# Estimates from a network trained on simulations for real and hypothetical materials

With ML-r2SCAN+rVV10, we obtain for monolayer PtTe2 in contact with Nb2CS2 an ideal work of separation (unrelaxed) of 0.36 J/m^2.
Calculations on orthorhombic Lu3(BO3)2(OH)3 (space group Pmma, no. 51) with ML-r2SCAN yield a bulk modulus B0 of 116 GPa.
With ML-r2SCAN+rVV10, we obtain for zinc blende NaCl a bulk modulus B0 of 20.5 GPa.
Calculations on the In0.4375Ga0.5625As0.75Sb0.25/In0.8125Ga0.1875As0.75P0.25 heterojunction, strained to InP (001) with ML-HSE06+SOC (remark: this method failed a lab check) yield a valence band offset (In0.4375Ga0.5625As0.75Sb0.25 relative to In0.8125Ga0.1875As0.75P0.25) of 0.35 eV.
With ML-r2SCAN+rVV10, we obtain for a dilute Ta dopant in rhombohedral Bi (space group R-3m, no. 166) a solution enthalpy referenced to the pure solute element of 3.18 eV.
Calculations on amorphous Ge27Ga73 with ML-r2SCAN+D3 (remark: a learned potential made the glass) yield an estimated bandgap without tail states of 1.62 eV.
With ML-r2SCAN, we obtain for glassy Zr0.56Zn0.44O1.56 (remark: a learned potential made the glass) a total dielectric constant (electronic + ionic) of 20.5.
Calculations on Hf2Cd3Ga6As2 (space group P-3m1) with ML-r2SCAN+D4 yield an estimated band gap of 0.00 eV.
Calculations on glassy Sr0.62Si0.38O1.38 with ML-r2SCAN (remark: a learned potential made the glass) yield an energy of formation of -3.17 eV per atom.
Calculations on tetragonal KBaZnInO4 (space group I-4, no. 82) with ML-r2SCANh yield an estimated band gap of 3.12 eV.
With ML-r2SCAN, we obtain for orthorhombic perovskite BaUO3 (temperature: 300) a Tr(κL)/3 of the isotopically pure material at 300 K (BTE, r2SCAN functional) of 2.46 W m-1 K-1.
With ML-r2SCAN, we obtain for a neutral C vacancy in hexagonal Tb4GaC2P (space group P-6m2, no. 187) (carbon chemical potential at its upper limit) a defect formation enthalpy ΔHf of 0.73 eV.
With ML-r2SCAN+rVV10 with HSE06 band edges, we obtain for the Au (111)–CuAlO2 (01−12) (delafossite type) interface an n-type Schottky barrier of 2.04 eV.
Calculations on Cmcm HfSi2(001) on Pnma Sb2S3(100) with ML-r2SCAN+rVV10 (remark: this method failed a lab check) yield a work per unit area to separate the interface into two free surfaces of 0.87 J/m^2.
With ML-r2SCAN, we obtain for orthorhombic Sc2SbN (space group Cmmm, no. 65) an intrinsic resistivity at 300 K of 37.8 μΩ-cm.
With ML-r2SCAN+rVV10 with HSE06 band edges, we obtain for Pm-3m KZnF3(110) on F-43m InSb(100) a valence band offset (KZnF3 relative to InSb) of -4.73 eV.
Calculations on Cr on Sb's site in Ca5Ga2Sb6 (space group Pbam) (in the growth that favours it most) with ML-r2SCAN+rVV10 with HSE06 band edges (remark: further charges may be stable) yield a formation energy with the Fermi level at midgap of 1.65 eV.
With ML-r2SCAN, we obtain for trigonal K3PaNb2O9 (space group P-3m1, no. 164) a ΔEf of -2.98 eV per atom.
With ML-r2SCAN+rVV10, we obtain for a neutral Pt vacancy in rhombohedral Pt2CuAg (space group R-3m, no. 166) (platinum chemical potential at its upper limit) a defect formation enthalpy ΔHf of 1.40 eV.
With ML-r2SCAN, we obtain for glassy Nb0.51W0.49O2.745 (remark: a learned potential made the glass) a total dielectric constant (electronic + ionic) of 15.4.
Calculations on a (13-1)-oriented surface of monoclinic Sc2Ta6Mn6SiB17 (space group Pm, no. 6) with ML-RPBE yield a DFT (RPBE) adsorption energy for H* of -0.64 eV.
Calculations on glassy Si0.45Al0.27B0.22Sr0.06O1.695 with ML-r2SCAN (remark: a learned potential made the glass) yield a total dielectric constant (electronic + ionic) of 5.09.
With ML-r2SCAN, we obtain for monoclinic V3BiW6Au3N2 (space group C2, no. 5) an ωp of 2.55 eV.
Calculations on orthorhombic Li3Zn2Mg2Al3S10 (space group Pna2_1, no. 33) with ML-r2SCAN, without spin-orbit coupling, over all directions yield a CBM effective mass of 0.34 m_0.